| crystal | space group | theory | interband ε2 (1.25 eV) |
|---|---|---|---|
| LaSc4Se6 | Cmcm | ML-r2SCAN | 7 |
| Na₄RuGe | P4/nmm, #129 | ML-r2SCAN | 16 |
| BaN₂B₂ | I4/mmm, #139 | ML-r2SCAN | 3.6 |
| Zn₇Cu₇Pt₁₀ | P-4m2, #115 | ML-r2SCAN | 28 |
| ScPt₈ | I4/mmm, #139 | ML-r2SCAN | 37 |
| Ba₂Ra₂Sr₃Al₁₈Fe₄ | P6/mmm, #191 | ML-r2SCAN | 26 |
| ZrRuNi | Pnma | ML-r2SCAN | 41 |
| ZrAuNi2 | Fm-3m | ML-r2SCAN | 21 |
| Nd₂PdGa₁₂ | P4/nbm, #125 | ML-r2SCAN | 38 |
| RhAu₂ | Pnma, #62 | ML-r2SCAN | 41 |
| Sr₂Au₆Si₃ | P-62m, #189 | ML-r2SCAN | 26 |
| TmNbCu₆Rh₆W₂ | R-3m, #166 | ML-r2SCAN | 37 |
| Ca₂Zn₃In₄Ga | P-4m2, #115 | ML-r2SCAN | 21 |
| Sr₂Ni₃PdAs₄ | P-4m2, #115 | ML-r2SCAN | 22 |
| Lu₉Ta₁₀Cd₃N₉ | Pm-3m, #221 | ML-r2SCAN | 25 |
| Sc2Ti2FeCu2Ru | Pm | ML-r2SCAN | 27 |
| Ti₅Ru₄Pd | P4/mmm, #123 | ML-r2SCAN | 23 |
| YCu4Al | F-43m | ML-r2SCAN | 60 |
| Hf₃W₂Ni | Cmmm, #65 | ML-r2SCAN | 34 |
| SrAuGa₂Ge | Cmcm, #63 | ML-r2SCAN | 29 |
| RhInGa₂ | Cmcm, #63 | ML-r2SCAN | 28 |
| LaZr₂ZnGa₄Pd₂ | Cm, #8 | ML-r2SCAN | 29 |
| Ta₆Zn₂MoO | R3m, #160 | ML-r2SCAN | 34 |
| HfMg₆Ta₈Ir₂Pb₄ | R-3, #148 | ML-r2SCAN | 30 |